To the reader: each result here is what a machine-learned model estimates the named functional would give, not a calculation or measurement. Some random noise has been added.

As for a single Al atom replacing Si placed at the TaNi2 (relaxed from COD 1522278)-on-Si(111) interface (remark: an idealized interface), the interfacial segregation energy with estimated r2SCAN comes out at -1.64 eV.
Estimated r2SCAN interface segregation energy (lowest-energy interface site minus semiconductor bulk site) for CuTe on Si(001) with one W atom in an interstitial position at the interface (remark: an idealized interface): -0.2 eV.
Property: minimum segregation energy (interface minus semiconductor interior, at the most favourable site); system: the ScGe/Ge(001) heterointerface hosting an extra Cu atom between lattice sites (remark: an idealized interface); estimated r2SCAN value: -1.0 eV.
With the estimated r2SCAN functional, the segregation energy per dopant atom for substitutional S on the Si site at an interface site in the Y/Si(111) stack (remark: an idealized interface) works out to about -5.3 eV.
Turning to Al at an interstitial site at the boundary between Si(001) and a film of HfH2 (remark: an idealized interface), the estimated r2SCAN segregation energy per dopant atom amounts to -2.3 eV.
In the case of the Ru2Si/Ge(110) interface with substitutional Mg (remark: an idealized interface), the solute segregation energy (energy with the dopant at its preferred interface site less that with it in the semiconductor) from estimated r2SCAN is -1.5 eV.
Within estimated r2SCAN, the segregation energy for the Hf5Ge3/Si(110) heterointerface hosting Mo at an interstitial site (remark: an idealized interface) comes to about -3.4 eV.
